{"compound": "tetragonal Au10Pd7Cu2Al2La", "space_group": "I-4m2", "method": "ML-r²SCAN", "cohesive energy per atom with spin-orbit coupling (SOC) [eV/atom]": 4.20}